Estimates for ideal, clean interfaces

According to ML-r2SCAN+rVV10, I4/mmm Ba2ZrO4(001) on P-3m1 SrZn2P2(0001) has an ideal work of separation of 0.78 J m-2.

At the ML-r2SCAN+rVV10 level, L10 NbIr(110) deposited on orthorhombic SrSnO3(010) (remark: this method failed a lab check: work of separation) shows an ideal work of separation of 3.58 J m-2.

At the ML-r2SCAN+rVV10 level, CsCl-type NdCd(111) deposited on trigonal Ac2O3(0001) (remark: this method failed a lab check: work of separation) shows an ideal work of separation of 1.32 J m-2.

At the ML-r2SCAN+rVV10 level, hexagonal Ru2B3(10-10) deposited on α-Pt2Si(112) shows an ideal work of separation of 3.75 J m-2.